Estimates for ideal, clean interfaces

surrogate r²SCAN+rVV10 gives a film of Cu2GeTe3(121) on Bi2MgO6(101) (remark: this method failed a lab check: work of separation) an ideal work of separation of 1.7 J/m².

surrogate r²SCAN+rVV10 predicts that a film of MgO(100) on LiF(100) has an ideal work of separation of 0.39 J/m².